A fitted model's guesses

Crystal  Space group  Case  Method  Migration energy ΔEm [eV]
SrGe₂O₅  Cmce  Sr vacancy migration, ion charge: 2, path: the easiest  ML-HSE06 on a learned potential's paths  2.69
cadmium diphosphide  P4₃2₁2  Cd vacancy migration, ion charge: 2, path: the easiest  ML-HSE06 on a learned potential's paths  0.77
LaScO3  Ibca  O migration by the vacancy mechanism, charge: -2, path: the easiest  ML-r²SCAN on a learned potential's paths  0.61
K₂Sn₃O₇  Pnma  K interstitial migration, ion charge: 2, path: the easiest  ML-r²SCAN on a learned potential's paths  0.57
Ca2AcTaGe2O10  P-1  Ca migration by the vacancy mechanism, charge: 2, path: the easiest  ML-HSE06 on a learned potential's paths  2.05
CuAlZrS₄  P4₁22  Cu interstitial migration, ion charge: 1, path: the easiest  ML-HSE06 on a learned potential's paths  0.23
Cd6AuIn2  P42/mnm  Cd migration by the vacancy mechanism, path: the easiest  ML-r²SCAN on a learned potential's paths  0.30
Sn₇GeS₈  P2₁2₁2₁  S vacancy migration, ion charge: -2, path: the easiest  ML-HSE06 on a learned potential's paths  0.72
NbAgAu  P4/nmm  Au vacancy migration, path: the easiest  ML-r²SCAN on a learned potential's paths  0.77
ErCo₃B₂  P6/mmm  B vacancy migration, path: the easiest  ML-r²SCAN on a learned potential's paths  2.70
BaCu3Ti4O12  P-1  O migration by the vacancy mechanism, charge: -2, path: the easiest  ML-r²SCAN on a learned potential's paths  0.70
Sb2O5  C2/m  O migration by the vacancy mechanism, charge: -2, path: the easiest  ML-r²SCAN on a learned potential's paths  1.01
molybdenum digermanide  P6/mmm  Ge vacancy migration, path: the easiest  ML-r²SCAN on a learned potential's paths  0.44
Mg2AlGaAg2Se6  Cm  Ag migration by the vacancy mechanism, charge: 1, path: the easiest  ML-HSE06 on a learned potential's paths  0.55
NiPdGe  P4/nmm  Ge interstitial migration, path: the easiest  ML-r²SCAN on a learned potential's paths  0.92
barium nickel tungstate  Fm3̄m  O vacancy migration, ion charge: -2, path: the easiest  ML-r²SCAN+U on a learned potential's paths  1.52